At the ML-r²SCAN level, SrPt₃Si (P4mm) shows a plasma frequency of 4.01 eV.
At the ML-r2SCAN+rVV10 level, Ho₃Te₂ (R-3m) shows a plasma frequency of 2.66 eV.